Neural-network predictions for possibly hypothetical materials:

We ran ML-r2SCAN on largely disordered CdPt on amorphous Al2O3 (remark: a learned potential made the glass) and found that its unrelaxed W_sep is 1.36 J/m².
When a (110)-oriented Ca3Rh4Ga4 surface (I-43m) is calculated with ML-RPBE, the energy of adsorption of NH2 (GGA-RPBE) is -0.66 eV.